Approximate values: calculated results with some random noise added.

With approximate r2SCAN+rVV10, the work of separation for P63/mmc MoS2(0001) on R-3m YOF(0001) is 0.3 J/m².
Our approximate r2SCAN+rVV10 estimate of the work of separation for P63/mmc WSe2(0001) on P21/c As2Se3(010) is about 0.27 J/m².
Applied to a NdS(100) [Fm-3m]/ZrGe(110) [Pnma] stack, approximate r2SCAN+rVV10 gives the work of separation as about 1.68 J/m².
Based on approximate r2SCAN+rVV10, the work of separation for a GaSb(110) [F-43m]/Cu2ZnGeSe4(101) [I-42m] stack is estimated at about 0.86 J/m².
The work of separation for Pca21 CoAsS(010) on P63mc InN(10-10), according to approximate r2SCAN+rVV10, is about 1.41 J/m².
Applied to Pt(111) on a PbWO4(101) substrate (remark: this method failed a lab check: a work of adhesion's change between two substrates), approximate r2SCAN+rVV10 gives the work of separation as 0.72 J/m².
What does approximate r2SCAN+rVV10 give for the work of separation of Pm-3m FeCo(110) on R-3m Cs2O(0001) (remark: this method failed a lab check: work of separation)? about 0.5 J/m².
Density functional theory with approximate r2SCAN+rVV10 puts the work of separation for Pt3Sn(111) on a LaOCl(001) substrate (remark: this method failed a lab check: a work of adhesion's change between two substrates) at about 0.8 J/m².
